Compound, Space group, Theory, Result
Rb2CoMnBr6, P-1, ML-DFT-HSE06, optical dielectric constant 3.43
Li3Ir(NO2)6, R-3m, ML-DFT-r2SCAN, optical dielectric constant 3.08
ZnGa2SnP4, I-42m, ML-HSEsol, optical dielectric constant 9.4
Li4TeO5, P-1, ML-DFT-r2SCAN, ε∞ (r2SCAN) 3.20